Surrogate-model predictions

| Crystal | Method | Remark | Interfacial work of separation [J/m^2] |
|---|---|---|---|
| P63/mmc Ti2AlC(0001) on Pm-3m CsPbCl3(110) | ML-estimated r²SCAN+rVV10 | this method failed a lab check: work of separation | 1.9 |
| P6_3/mcm Ta5N6 (10-10) on top of P-31m SrSb2O6 (10-12) | ML-estimated r²SCAN+rVV10 | this method failed a lab check: work of separation | 3 |
| C2/m Pt3Si (110) on top of P6_3/mmc Hf (10-11) | ML-estimated r²SCAN+rVV10 | - | 5.2 |
| Fm-3m ZrC (100) on top of I4_1/amd Sn (110) | ML-estimated r²SCAN+rVV10 | - | 1.5 |
| Fd-3m Ge (100) on top of P4/nmm SrTiN2 (001) | ML-estimated r²SCAN+rVV10 | - | 1.7 |
| P6_3/mmc Na3Sb (0001) on top of Pnma BeAl2O4 (100) | ML-estimated r²SCAN+rVV10 | - | 1.7 |
| Pm-3m SrTiO3 (110) on top of P3_121 BeF2 (10-11) | ML-estimated r²SCAN+rVV10 | - | 1.2 |
| Fm-3m ThN (100) on top of Pm-3m SrMnO3 (100) | ML-estimated r²SCAN+rVV10 | this method failed a lab check: work of separation | 4.6 |
| I4/mmm Pt2Si (112) on top of P4/nmm PbBrF (001) | ML-estimated r²SCAN+rVV10 | this method failed a lab check: work of separation | 0.4 |
| P6_3/mmc Hf (10-10) on top of C2/m TaSb2 (001) | ML-estimated r²SCAN+rVV10 | - | 3.4 |
| P6_3/mmc Ti2AlC (0001) on top of C2/m Ca3V2O8 (201) | ML-estimated r²SCAN+rVV10 | this method failed a lab check: work of separation | 2.6 |
| Na (110)/YAlO3 (010) interface | ML-estimated r²SCAN+rVV10 | this method failed a lab check: a work of adhesion's change between two substrates | 1.8 |
| Pm-3m ScPd3 (110) on top of P6/mmm HfB2 (0001) | ML-estimated r²SCAN+rVV10 | - | 5.2 |
| Fm-3m Al (110) on top of Im-3m Fe (100) | ML-estimated r²SCAN+rVV10 | - | 4.6 |
| Cu3Au (111)/MgF2 (101) interface | ML-estimated r²SCAN+rVV10 | this method failed a lab check: a work of adhesion's change between two substrates | 0.6 |
| I4/mcm W2B(101) on P6/mmm BaAg5(10-10) | ML-estimated r²SCAN+rVV10 | - | 2.7 |